Pt$_{2}$Rh$_{3}$Ba$_{3}$ in Pmmm | ML-r2SCAN | abs. cross section per particle volume (small sphere in water, 400–700 nm): 17.8 μm²/μm³
AgPd$_{2}$Sc$_{4}$ in R$\bar{3}$m | ML-r2SCAN | abs. cross section per particle volume (small sphere in water, 400–700 nm): 26.1 μm²/μm³
InAuRh$_{2}$Sc$_{4}$ in R$\bar{3}$m | ML-r2SCAN | abs. cross section per particle volume (small sphere in water, 400–700 nm): 19.2 μm²/μm³
Ru$_{3}$Rh$_{2}$Ti$_{3}$ in Immm | ML-r2SCAN | abs. cross section per particle volume (small sphere in water, 400–700 nm): 6.71 μm²/μm³
CdTh$_{5}$Sr$_{2}$Ge$_{8}$ in R3m | ML-r2SCAN | abs. cross section per particle volume (small sphere in water, 400–700 nm): 13.3 μm²/μm³
Ni$_{7}$Ta$_{3}$Te$_{2}$ in P$\bar{4}$m2 | ML-r2SCAN | abs. cross section per particle volume (small sphere in water, 400–700 nm): 11.7 μm²/μm³
Sn$_{2}$Ni$_{9}$Mg in P4/mmm | ML-r2SCAN | abs. cross section per particle volume (small sphere in water, 400–700 nm): 19.4 μm²/μm³
AlPdCoZr in F$\bar{4}$3m | ML-r2SCAN | abs. cross section per particle volume (small sphere in water, 400–700 nm): 12.8 μm²/μm³
Sn$_{12}$MgLa$_{4}$ in Im$\bar{3}$m | ML-r2SCAN | abs. cross section per particle volume (small sphere in water, 400–700 nm): 13.8 μm²/μm³
CoAlPdIn in P4mm | ML-r2SCAN | abs. cross section per particle volume (small sphere in water, 400–700 nm): 17.7 μm²/μm³
VNiCu in Imm2 | ML-r2SCAN | abs. cross section per particle volume (small sphere in water, 400–700 nm): 8.77 μm²/μm³
Y2Ga2PdN in P31m | ML-r2SCAN | abs. cross section per particle volume (small sphere in water, 400–700 nm): 20.9 μm²/μm³
NiBa$_{2}$As$_{3}$ in Fmmm | ML-r2SCAN | abs. cross section per particle volume (small sphere in water, 400–700 nm): 15.9 μm²/μm³
W2Be in I4/mcm | ML-r2SCAN | abs. cross section per particle volume (small sphere in water, 400–700 nm): 10.7 μm²/μm³
Sc$_{3}$Mg$_{8}$Ba$_{9}$Sb$_{13}$ in Immm | ML-r2SCAN+rVV10 | abs. cross section per particle volume (small sphere in water, 400–700 nm): 6.62 μm²/μm³
PtPdLaBa in Amm2 | ML-r2SCAN | abs. cross section per particle volume (small sphere in water, 400–700 nm): 15.8 μm²/μm³